Surrogate-model predictions for materials that may not exist

According to ML-r2SCAN+rVV10 with HSE06 band edges, the BaZnO2 (01-12) (P3121)/Al2TiO5 (023) (Cmcm) interface has a valence band offset (film relative to the substrate) of 0.84 eV.

At the ML-r2SCAN+rVV10 with HSE06 band edges level, the Bi2In4S9 (100) (P21/m)/SrIn2P2 (0001) (P63/mmc) interface shows a valence band offset (film relative to the substrate) of -1.83 eV.